compound  theory  shortest film–substrate distance [Å]
KErS2 (10-14)/HfO2 (011) (Pbca) interface, fit 3  ML-r2SCAN+rVV10  2.14
Fddd TiGe2(111) on P-3m1 PtS2(0001)  ML-r2SCAN+rVV10  2.51
CoPt (100)/Te (10-10) interface  ML-r2SCAN+rVV10  2.56
V2O5 (001)/AlGa3N4 (010) [wurtzite (11-20)] interface  ML-r2SCAN+rVV10  1.86
NiO (100)/Cu (110) interface, fit 4  ML-r2SCAN+rVV10  2.01
Im-3m Li(100) on I-42d CuGaS2(110)  ML-r2SCAN+rVV10  2.28
BiOI (001)/YCuS2 (101) interface  ML-r2SCAN+rVV10  2.97
R-3 ZnSnF6(01-12) on Pmc21 InGaN2(010) [wurtzite (10-10)]  ML-r2SCAN+rVV10  1.98